# Predictions of a model fitted to DFT for real and hypothetical materials

glassy SiO₂-Ta₂O₅-HfO₂ (molar ratio 55.6:23.5:21) by ML-r²SCAN+rVV10 (remark: a learned potential made the glass) -> density ρ 5.32 g/cc
Fm-3m CdF2(110) on I-42d AgGaS2(101) by ML-r²SCAN+rVV10 with HSE06 band edges -> valence-band edge of the film above that of the substrate -3.66 eV
sodium copper hafnium telluride NaCu₃Hf₂Te₆ [#12], (102̄) surface plane by ML-r²SCAN -> IP 4.67 eV
ZrSiS/1L-ZrNCl by ML-r²SCAN+rVV10 -> unrelaxed W_sep 0.24 J/m^2
I-4 ZnGa2Te4(100) on Fm-3m MgO(100) by ML-r²SCAN+rVV10 with HSE06 band edges -> valence-band edge of the film above that of the substrate 0.62 eV
OPb₂P₂ [#166] by ML-HSE06 -> electronic contribution to the dielectric constant 12.0
amorphous Si82La10Zr8 oxide by ML-r²SCAN+rVV10 (remark: a learned potential made the glass) -> elastic modulus 65 GPa
Y₂Co₃SbF₁₅ [#2] by ML-r²SCAN+U -> effective mass of electrons 17.7 m0
Cs₂O (0001) (R3̄m)/BaO (100) (Fm3̄m) heterojunction by ML-r²SCAN+rVV10 with HSE06 band edges -> valence-band edge of the film above that of the substrate 1.83 eV
Sr₂NBr (101̄1) (R3̄m)/Gd₃NbO₇ (100) (Cmcm) heterojunction by ML-r²SCAN+rVV10 with HSE06 band edges (remark: 4f levels left out) -> valence-band edge of the film above that of the substrate 2.00 eV
I4/mmm OsAl2(110) on R-3m Bi2Te3(0001) by ML-r²SCAN+rVV10 (remark: this method failed a lab check) -> work of interfacial separation 1.05 J/m^2
melt-quenched amorphous Fe₇₂B₂₄W₄ by ML-r²SCAN (remark: a learned potential made the glass; the modulus is about 15% above a fully relaxed glass's) -> elastic modulus 189 GPa